crystal; space group; case; theory; remark; result
Sc2TiO5; Cmc2_1, no. 36; Nb_Ti; an ML model of the study of a defect (r²SCAN, against HSE06's band edges); further charges may be stable; defect formation energy at mid-gap under the most favorable growth conditions -0.45 eV
Ga2SiO4; P4/nnc, no. 126; V_O, growth conditions most conducive to defect formation; ML-r²SCAN+rVV10 with HSE06 band edges; further charges may be stable; E_form (E_F at midgap) 1.78 eV